Machine-learning estimates, not calculations

HfO2 [Pca2_1, No. 29], titanium-manganese pair (Ti_Hf–Mn_i) by ML-predicted HSE06 → pair binding energy for (Ti_Hf–Mn_i)[-4] from Ti_Hf[-2] + Mn_i[-2] (positive if bound) -0.03 eV
monoclinic O2Zr [P2_1/c, No. 14], vacancy-mediated calcium diffusion on the zirconium sublattice, net charge -6 by estimated r²SCAN → migration barrier 2.48 eV
4H-CSi, silver-vacancy pair (Ag_Si–Vac_C) by ML-HSE06 (remark: shallow levels aren't counted) → ε(0/+1) − E_v 0.75 eV
HfZrO4 [Pc], F on O's site next to K on Hf's site, an ordered alloy by ML-HSE06 → pair binding energy for neutral pair from neutral constituents (positive if bound) 5.05 eV